# Properties predicted by machine learning for real and hypothetical materials (not simulated directly)

ML-r²SCAN run on LiPd2As (Fm-3m) finished: estimated band-gap energy = 0.00 eV
ML-r²SCAN run on Br in Ta at 700 K finished: intergranular segregation free energy = -1.55 eV